{"compound": "Rb3AmAl2Se2O3", "space_group": "P213", "system": "neutral O vacancy (V_O)", "method": "ML-r2SCAN+rVV10", "change of the net moment by a vacancy [μB]": -0.04}
{"compound": "francium lutetium rhenium oxide Fr4LuRe2O12", "space_group": "R-3m", "method": "ML-DFT-r2SCAN", "resistivity times mean free path along best axis [×10⁻¹⁶ Ω m²]": 91}
{"compound": "Sc5NbIn6Bi14W", "space_group": "P-6m2", "method": "ML-DFT-r2SCAN", "lowest plasmon [eV]": 14}
{"compound": "Rb6Ni3Te5S4", "space_group": "P-4", "system": "T = 300 K", "method": "ML-r2SCAN+rVV10", "frequency below which heat is carried (50%) [cm-1]": 23}